Approximate values from a learned model for known or invented materials (not simulated directly)

ML-r2SCAN predicts that Ca2Ge3O8(10-17) surface [R-3m, no. 166] has an IP of 6.41 eV.
ML-r2SCAN predicts that a (100)-oriented surface of sodium lithium sulfide NaLiS [P213, no. 198] has an IP of 4.44 eV.
ML-r2SCAN predicts that a (112)-oriented surface of zinc indium tin arsenide ZnInSnAs3 [I-42d, no. 122] has an IP of 5.07 eV.
ML-r2SCAN+rVV10 predicts that BiNi2O6P(130) surface [Cmcm, no. 63] has an IP of 5.60 eV.